These calculated values have been blurred a little, so none is exact

compound, space group, case, theory, remark, result
wurtzite AlN, P63mc, Ca on Al's site next to Y on Al's site, approximate HSE06, -, +1/0 thermodynamic level (from VBM) 0.51 eV
β-Ga2O3, -, Al on Ga's site next to interstitial O, approximate HSE06, -, location of ε(0/-2) above the valence band edge 3 eV
α-quartz SiO2, P3221, As on Si's site next to a vacancy of Si, approximate HSE06, As_Si–v_Si(-3) may not be converged; As_Si–v_Si(-5) can rearrange into a lower defect; the host may rearrange around As_Si–v_Si(-5); As_Si–v_Si(-5) may not be converged, location of ε(-3/-5) above the valence band edge 7.47 eV
α-Al2O3, -, F on O's site next to Zr on Al's site, approximate HSE06, some electrons of F_O–Zr_Al(-3) may be the host's own, location of ε(-2/-3) above the valence band edge 8.04 eV
"SiGe, ordered as zinc blende (the real alloy is random)", -, vacancy of Si next to interstitial F, approximate HSE06, v_Si–F_i(+1) can rearrange into a lower defect; v_Si–F_i(0) can rearrange into a lower defect, ε(+1/0) referenced to the valence band edge 0.32 eV
α-GaN, -, As on N's site next to a vacancy of Ga, approximate HSE06, As_N–v_Ga(0) can rearrange into a lower defect; As_N–v_Ga can rearrange into a lower defect, thermodynamic charge transition level (0/-1) from the valence band 2.54 eV
rock-salt MgO, -, 1NN complex of substitutional Ti on the Mg site with a single B atom replacing Mg, approximate HSE06, B_Mg–Ti_Mg can rearrange into a lower defect, +2/+1 thermodynamic level (from VBM) 5.25 eV
baddeleyite (ZrO2), -, complex of a N atom occupying an O site and a Ta atom occupying a Zr site, approximate HSE06, N_O–Ta_Zr(+8) may not be converged; N_O–Ta_Zr(+6) may not be converged, ε(+8/+6) referenced to the valence band edge -0.16 eV
C, Fd-3m, silicon substituting for carbon paired with a hydrogen interstitial, approximate HSE06, Si_C–H_i(0) is lower with its parts further apart, E(+1/0) − E_VBM 1.82 eV
diamond cubic Si, Fd-3m, "interstitial vanadium (V, which isn't a vacancy)", approximate HSE, -, charge-state transition level (+1/0) referenced to the VBM 1.39 eV
monoclinic HfO2, -, complex of a F_O substitution and Mg in place of one Hf atom, approximate HSE06, the host may rearrange around F_O–Mg_Hf(+1), ε(+1/-1) referenced to the valence band edge 1.28 eV
BN, F-43m, 1NN complex of Si occupying one B site with a single Mg atom replacing B, approximate HSE06, -, +1/0 charge-state transition energy above the VBM 0.02 eV
HfZrO4, Pc, "La_Zr substitution paired with yttrium substituting for zirconium, an ordered alloy", approximate HSE06, the host may rearrange around La_Zr–Y_Zr(+2); the host may rearrange around La_Zr–Y_Zr(+1), transition level above valence band (+2/+1) 0.34 eV
"hafnon, HfSiO4", -, F_O-V_O complex, approximate HSE06, -, ε(+3/+1) referenced to the valence band edge 3.66 eV
zinc-blende GaAs, -, nearest-neighbor pair of a V_As vacancy and N at an As site, approximate HSE06, N_As–v_As can rearrange into a lower defect, transition level above valence band (+1/-1) 0.78 eV
Si2N2O, Cmc21, B on Si's site next to B on Si's site, approximate HSE06, the host may rearrange around B_Si–B_Si(0), E(0/-1) − E_VBM 1.26 eV
4H-SiC, -, substitutional N on the C site directly beside B on the C sublattice, approximate HSE06, -, position of the +1/0 level above the VBM 0.21 eV
hexagonal La2O3, P-3m1, complex of N replacing an O atom and a vacancy on the O site, approximate HSE06, a level of N_O–v_O may be missing, "+1/0 level, VBM-referenced 3.65 eV"
rhombohedral LaAlO3, R-3c, Al monovacancy immediately neighbouring the Sr-on-La substitution, approximate HSE06, the host may rearrange around Sr_La–v_Al(0), "0/-4 level, VBM-referenced 0.72 eV"
bixbyite In2O3, -, gallium on the indium site next to a nitrogen atom occupying an oxygen site, approximate HSE06, -, transition level above valence band (0/-1) 2.45 eV
tetragonal SrTiO3, -, V_O vacancy next to a H_i interstitial, approximate HSE06, "sensitive to the host's soft mode; the perfect host can distort, which the reference lacks; the atom fills the vacancy", ε(+3/+1) referenced to the valence band edge 3.02 eV
cubic Y2O3, Ia-3, O vacancy, approximate HSE06, at or just beyond a band edge in HSE06, E(-1/-2) − E_VBM 5.5 eV
cubic Sc2O3, Ia-3, substitutional Mg on the Sc sublattice, approximate HSE06, -, thermodynamic charge transition level (0/-1) from the valence band 0.58 eV
fluorite CaF2, -, Y on Ca's site next to a vacancy of F, approximate HSE06, at or just beyond a band edge in HSE06, (-1/-2) level measured from the valence band maximum 9.45 eV